At the ML-r2SCAN+rVV10 level, Pa3Si4Sb3Se18 [C2221, no. 20] shows a shear modulus of elasticity of 13.7 GPa.